Throughout this document, values are a machine-learned model's estimates of what the named functional would produce, not calculations or measurements. Some random noise has been added.

Result for N on O's site next to P on O's site in monoclinic ZrO2 (P21/c), estimated hybrid DFT (HSE06) level, association energy (positive if bound) for neutral defects: 1.5 eV.
Property: total neutral-cluster binding energy; system: the vacancy-centred GaIn2V cluster in diamond cubic Si (Fd-3m); estimated hybrid DFT (HSE06) value: 4.7 eV.
Next is N on Ge's site next to Zn on Ge's site in diamond-cubic Ge (Fd-3m), where estimated hybrid DFT (HSE06) puts the binding energy of the complex for neutral defects (isolated defects minus complex) at 1.6 eV.
Note on Mg on Si's site next to Zn on Si's site in diamond cubic Si (Fd-3m): binding energy Eb (neutral defects, energy cost of separating the pair) with estimated hybrid DFT (HSE06) is about 1.4 eV.
Note that the estimated DFT (r2SCAN) segregation energy (minimum dopant energy over interface sites minus its energy within the semiconductor) for an extra O atom between lattice sites at the interface that SiGe (001) forms with alpha-FeSi2 (remark: an idealized interface) is -0.7 eV.
The estimated hybrid DFT (HSE06) data give the binding energy Eb for neutral defects (energy released on pairing) for interstitial Ru next to interstitial Zr in zinc-blende GaAs (F-43m) as 1.8 eV.
Turning to Mo3Ge on Si (001) with one C atom in an interstitial position at the interface (remark: an idealized interface), the estimated DFT (r2SCAN) interfacial segregation energy (energy at the preferred interface site, taking the semiconductor interior as zero) amounts to -3.0 eV.
According to estimated r²SCAN+rVV10, the relaxed adhesion energy (work per area to split the interface, minimized over which surface keeps the impurity) for an overlayer of Rh (111) on delafossite-type PtCoO2 (01-12) with 11.6 S atoms per square nanometre at the buried interface (remark: this method has passed no lab check, and failed one on pairs that react) equals about 0.9 J/m^2.
The relaxed interfacial work of separation that estimated r²SCAN+rVV10 assigns to the Ag (001)/B-type pentoxide-type Nb2O5 (111) interface with Ti at a dose of 4.0e14 cm^-2 (remark: this method failed a lab check: a work of adhesion's change between two substrates) is 1.0 J/m^2.
